Surrogate-model predictions

crystal & system & method & remark & (3+/2+) CTL above the VBM [eV] \\
\hline
m-hafnium oxide & interstitial vanadium next to a F dopant on an O site & estimated HSE06 & shallow levels aren't counted & 3.01 \\